Learned estimates of DFT results for materials that may not exist (not first-principles results)

Within ML-r2SCAN+rVV10 with HSE06 band edges, the KF(100)/Rb2TeCl6(110) heterojunction is found to have a valence band discontinuity ΔE_v (positive if higher in KF) of -1.55 eV.

Within ML-r2SCAN+rVV10 with HSE06 band edges, the Mg2Ge(111)/tetragonal HfO2(001) heterojunction, coincidence cell 3 is found to have a valence band discontinuity ΔE_v (positive if higher in Mg2Ge) of 5.33 eV.

Within ML-r2SCAN+rVV10 with HSE06 band edges, Pnma Mg2SiO4(100) on P63/mmc InGaO3(0001) is found to have a valence band discontinuity ΔE_v (positive if higher in Mg2SiO4) of 0.17 eV.

the RbLaS2(0001)/SnO2(101) heterojunction was studied in ML-r2SCAN+rVV10 with HSE06 band edges, where its valence band discontinuity ΔE_v (positive if higher in RbLaS2) equals 2.81 eV.

the BaCu2S2(001)/ZnGa2O4(110) heterojunction was studied in ML-r2SCAN+rVV10 with HSE06 band edges, where its valence band discontinuity ΔE_v (positive if higher in BaCu2S2) equals 3.14 eV.

Within ML-r2SCAN+rVV10 with HSE06 band edges, P63mc BeO(11-20) on Ia-3 Ho2O3(110), fit 2 (remark: 4f levels left out) is found to have a valence band discontinuity ΔE_v (positive if higher in BeO) of -0.92 eV.

Within ML-r2SCAN+rVV10 with HSE06 band edges, the BaF2(110)/IrF3(01-12) heterojunction is found to have a valence band discontinuity ΔE_v (positive if higher in BaF2) of -2.30 eV.

Within ML-r2SCAN+rVV10 with HSE06 band edges, the NbBO4(110)/Sr2SnS4(100) heterojunction is found to have a valence band discontinuity ΔE_v (positive if higher in NbBO4) of -2.78 eV.

Within ML-r2SCAN+rVV10 with HSE06 band edges, P21/m PbTi3O7(001) on R-3c Al2O3(0001) is found to have a valence band discontinuity ΔE_v (positive if higher in PbTi3O7) of 0.87 eV.

Within ML-r2SCAN+rVV10 with HSE06 band edges, the CuGaSe2(101)/CuGaS2(103) heterojunction is found to have a valence band discontinuity ΔE_v (positive if higher in CuGaSe2) of 0.22 eV.

Within ML-r2SCAN+rVV10 with HSE06 band edges, the cubic HfO2(111)/NaRhO2(10-14) heterojunction is found to have a valence band discontinuity ΔE_v (positive if higher in HfO2) of -1.87 eV.

Pmn21 Cu2MgSiS4(010) on P21 Te2O5(001) was studied in ML-r2SCAN+rVV10 with HSE06 band edges, where its valence band discontinuity ΔE_v (positive if higher in Cu2MgSiS4) equals 2.35 eV.